Surrogate-model predictions

formula	functional	work of separation W_sep [J/m^2]
film of CoSi(110) on CuAl(11-2)	surrogate r2SCAN+rVV10	3
film of BaSi2O5(100) on Sr2NI(10-14)	surrogate r2SCAN+rVV10	0.7